Surrogate-model predictions

* monoclinic HfO2, N_{O}–Se_{O}: ML-estimated hybrid DFT (HSE06) (remark: shallow levels aren't counted) transition level ε(3+/+) measured from the VBM 1.76 eV
* 3C-SiC [F-43m], Bi on Si's site next to a vacancy of C: surrogate hybrid DFT (HSE06) binding energy of the complex ((Bi_{Si}–V_{C})^{••} formed from Bi_{Si}^{•} + V_{C}^{•}, positive = bound) 1.22 eV
* rhombohedral AlLaO3, Mg_{La}–W_{La}: surrogate hybrid DFT (HSE06) binding energy of the complex ((Mg_{La}–W_{La})′′ formed from Mg_{La}′ + W_{La}′, positive = bound) 0.11 eV
* monoclinic O2Zr [No. 14], S_{O}–V_{O}: estimated hybrid DFT (HSE06) (remark: shallow levels aren't counted) transition level ε(+/0) measured from the VBM 4.34 eV
* wurtzite GaN, Ag_{Ga}–Li_{Ga}: estimated hybrid DFT (HSE06) binding energy of the complex (neutral pair from neutral constituents, positive = bound) 1.19 eV
* beta-Si3N4 [P63/m], Fe on Si's site next to Ti on Si's site: ML-predicted hybrid DFT (HSE06) (remark: shallow levels aren't counted) transition level ε(−/2−) measured from the VBM 3.78 eV
* zinc-blende GaP [F-43m], F on P's site next to interstitial Fe: ML-predicted hybrid DFT (HSE06) binding energy of the complex ((F_{P}–Fe_{i})^{•••} formed from F_{P}^{••} + Fe_{i}^{•}, positive = bound) -0.58 eV
* zinc-blende GaAs [F-43m], As on Ga's site next to interstitial Ni: ML-estimated hybrid DFT (HSE06) binding energy of the complex ((As_{Ga}–Ni_{i})^{×} formed from As_{Ga}^{×} + Ni_{i}^{×}, positive = bound) 0.51 eV
* HfO4Zr [No. 7], As_{O}–Ca_{Hf}, long-range-ordered alloy: estimated hybrid DFT (HSE06) (remark: shallow levels aren't counted) transition level ε(3+/+) measured from the VBM 2.18 eV
* bixbyite In2O3 [Ia-3], Mn on In's site next to interstitial N: ML-estimated hybrid DFT (HSE06) binding energy of the complex (neutral pair from neutral constituents, positive = bound) 0.75 eV
* C [Fd-3m], Ge on C's site next to Sr on C's site: ML-estimated hybrid DFT (HSE06) (remark: shallow levels aren't counted) transition level ε(+/0) measured from the VBM 1.09 eV
* zinc-blende SZn, Al_{Zn}–In_{Zn}: surrogate hybrid DFT (HSE06) binding energy of the complex ((Al_{Zn}–In_{Zn})^{×} formed from Al_{Zn}^{•} + In_{Zn}^{×} + e⁻, positive = bound) 0.17 eV
* ZB InP, As_{In}–Sc_{In}: surrogate hybrid DFT (HSE06) binding energy of the complex (p-type limit, EF = Ev, positive = bound) 0.04 eV
* zinc-blende GeSi, Ba_{Ge}–C_{i}, long-range-ordered alloy: estimated hybrid DFT (HSE06) (remark: shallow levels aren't counted) transition level ε(−/2−) measured from the VBM 1.07 eV
* CuAu-type As2GaIn, Y_{Ga}–H_{i}, long-range-ordered alloy: estimated hybrid DFT (HSE06) binding energy of the complex ((Y_{Ga}–H_{i})^{•} formed from Y_{Ga}^{×} + H_{i}^{•}, positive = bound) 0.25 eV
* cuprite Cu2O, Al_{Cu}–Mo_{Cu}: ML-hybrid DFT (HSE06) binding energy of the complex ((Al_{Cu}–Mo_{Cu})^{••} formed from Al_{Cu}^{•} + Mo_{Cu}^{•}, positive = bound) -0.39 eV
* NTi [No. 225], diffusion of the Pt_{N}-V_{N} complex, rock-salt: estimated DFT (r2SCAN) migration barrier 3.61 eV
* theta-Al2O3, Be_{Al}–Cl_{O}: ML-hybrid DFT (HSE06) binding energy of the complex ((Be_{Al}–Cl_{O})^{•} formed from Be_{Al}^{×} + Cl_{O}^{•}, positive = bound) 0.99 eV
* molybdenite (MoS2) [No. 194], Na_{Mo}–Ta_{Mo}: ML-hybrid DFT (HSE06) binding energy of the complex ((Na_{Mo}–Ta_{Mo})′ formed from Na_{Mo}′ + Ta_{Mo}′ + h⁺, positive = bound) 0.31 eV
* 2H-Se2W [No. 194], Re_{W}–Ni_{i}: estimated hybrid DFT (HSE06) (remark: shallow levels aren't counted) transition level ε(+/0) measured from the VBM 0.9 eV
* TeZn [No. 216], diffusion of the Fe_{Zn}-V_{Zn} complex, zinc-blende, q=-1: ML-estimated DFT (r2SCAN) migration barrier 1.3 eV
* diamond cubic Si [No. 227], Pd_{Si}–Pd_{Si}: surrogate hybrid DFT (HSE06) (remark: shallow levels aren't counted) transition level ε(2+/+) measured from the VBM 0.05 eV
* LiO3Ta [No. 161], hydrogen diffusing interstitially, rhombohedral, q=-1: ML-predicted hybrid DFT (HSE06) migration barrier 0.76 eV
* Si2N2O [Cmc21], Hf on Si's site next to N on O's site: ML-estimated hybrid DFT (HSE06) binding energy of the complex ((Hf_{Si}–N_{O})^{•••} formed from Hf_{Si}^{×} + N_{O}^{•} + 2 h⁺, positive = bound) 1.16 eV
* alpha-quartz SiO2 [P3221], Nb on Si's site next to interstitial Na: ML-predicted hybrid DFT (HSE06) binding energy of the complex ((Nb_{Si}–Na_{i})^{•} formed from Nb_{Si}^{×} + Na_{i}^{•}, positive = bound) 0.29 eV
* β-Ga2O3 [No. 12], Ge_{Ga}–Y_{Ga}: surrogate hybrid DFT (HSE06) binding energy of the complex (neutral pair from neutral constituents, positive = bound) 0.05 eV
* hexagonal La2O3 [No. 164], Mg_{La}–N_{O}: ML-estimated hybrid DFT (HSE06) (remark: shallow levels aren't counted) transition level ε(−/2−) measured from the VBM 2.56 eV
* CdTe [No. 216], molybdenum diffusing interstitially, zinc-blende, q=+4: ML-predicted hybrid DFT (HSE06) migration barrier 1.31 eV
* hexagonal BN, F_{N}–Co_{i}: estimated hybrid DFT (HSE06) binding energy of the complex (EF = Ev + Eg/2, positive = bound) 0.91 eV
* cubic Sc2O3 [Ia-3], Ga on Sc's site next to Si on Sc's site: estimated hybrid DFT (HSE06) binding energy of the complex ((Ga_{Sc}–Si_{Sc})^{•} formed from Ga_{Sc}^{×} + Si_{Sc}^{•}, positive = bound) 0.34 eV
* NiSi2 [No. 225], diffusion of the W_{Ni}-V_{Ni} complex, fluorite-type: surrogate DFT (r2SCAN) migration barrier 3.3 eV
* hexagonal GeO2, S_{O}–Sn_{Ge}: estimated hybrid DFT (HSE06) binding energy of the complex (neutral pair from neutral constituents, positive = bound) 0.22 eV